Values estimated by a neural network (not calculations).

We ran ML-r2SCAN meta-GGA on Ta<sub>3</sub>Ti<sub>18</sub>VZnPd<sub>31</sub> [#12] and found that its plasma frequency is 2.00 eV.

When V<sub>6</sub>Mn<sub>5</sub>As [#71] is calculated with ML-r2SCAN meta-GGA, the formation energy is -0.26 eV/atom.